compound  symmetry  method  root-mean-square Fermi velocity [×10⁵ m/s]
Co4PdAl5  P4/mmm  ML-r2SCAN meta-GGA  5.35